Estimates, from a fitted model

# ML-estimated atomic volume [Å³/atom]
La2HgO4 (lanthanum mercury oxide) 17.18
SrSiTeO6 12.83
KCu0.15Ag2.85Se2 24.1
B2RhO4F 10.19
BH5PBr 13.08
Sb6H2Au2N2O5 17.27
ErCu3S2BrO8 13.92
Sb2Co3Se2 17.11
VIr1.6Rh6.4 13.74
Li2ZrH10O8 8.31
GaFeC5Cl2.82Br0.18O5 19.51
SrTiSi3O9 12.69
K9Y3Ti12O32H2 13.34
Cr5Co6Au 12.00
Tm1.6Lu0.4O3 (thulium lutetium oxide) 14.26
Ta3As2PdAu2 16.69
AgS4Au0.9Li0.1 21.0
HfH3Cl 12.54
Cs11Mn3TeCl21 34.1
V2Pb3Zn5O16 12.89
CaMgO2 (calcium magnesium oxide) 11.57
In2As0.2Bi0.8Sb 33.2
GdV2H4NO7 10.95
HC6OCl5 16.52
intermetallic RhPb4 26.0
As4O8Sc 15.35
RbDySO3 17.14
P21/c AlBr2.7Cl0.3 33.5
Pnma BaCo2Rh6H4O14 9.98
Li5Ca2NbPbO9 10.86
CsC4SCl9O3 23.6
intermetallic Li2Tl 19.05